Neural-network predictions for materials that may not exist (not first-principles results).

[ML-HSE06] cubic Sr2SmNbS6 (111) (No. 225), from the bulk band edges (remark: 4f levels left out): IP = 4.87 eV
[ML-r²SCAN+rVV10] triclinic Sc3Se5 (001) (No. 2), from the bulk band edges: IP = 5.41 eV
[ML-r²SCAN+U] monoclinic Er2Cu2O7 (110) (No. 12), from the bulk band edges (remark: 4f levels left out): IP = 6.12 eV
[ML-r2SCAN] monoclinic Ra4Cd(CN2)4F2 (100) (No. 14), from the bulk band edges: IP = 5.28 eV